# Predictions of a model fitted to DFT (not calculations)

CoCu2Si3 (Pnma), (031) surface by an ML model of the study of adsorption in HSE06+D4 (starting from r2SCAN+rVV10's structures) → adsorption energy of H by HSE06+D4 -0.6 eV
a-(WO3)0.52(ZrO2)0.255(SnO2)0.204(Ga2O3)0.02 by ML-r²SCAN (remark: a learned potential made the glass) → static dielectric constant 12
wurtz-stannite Cu2MgSiS4 by ML-r2SCAN, quasi-harmonic to first order → mean linear thermal expansion at 300 K by r2SCAN 10 10⁻⁶/K
Ni3Ge on ZnO(10-10) by ML-r²SCAN → interface energy 1.5 J/m²